# Approximate values from a learned model for real and hypothetical materials

At the ML-RPBE level, the (001) surface of Pd4Au3Ga in I4/mmm shows an energy of adsorption of CO (GGA-RPBE) of -0.9 eV.
According to ML-r²SCAN, an isolated Ge impurity in Nb in No. 191 has an enthalpy of solution from the pure element of -1.1 eV.
According to ML-r²SCAN, LaHo$_3$Al$_{11}$Pd$_3$ in No. 6 has a plasma frequency of 3.1 eV.
According to ML-r²SCAN, LiNbRhIn in F-43m has a valence-band hole effective mass of 0.5 m_0.
According to ML-r²SCAN+rVV10, the Fe(110)/ML PtS$_2$ junction has a rigid work of separation of 2.0 J/m^2.
According to ML-r²SCAN+rVV10, ZnO(11−20) (wurtzite type) covered by Y(0001) (remark: this method failed a lab check) has a work of separation of 3.0 J/m^2.
According to ML-r²SCAN, PPt$_4$Ga$_2$Al in No. 166 has a ΔE$_f$ of -0.6 eV/atom.
At the ML-RPBE level, the (10-11) surface of Ni2Cu3B4Sn in R3m shows an energy of hydrogen adsorption with the revised Perdew–Burke–Ernzerhof (RPBE) functional of -0.2 eV.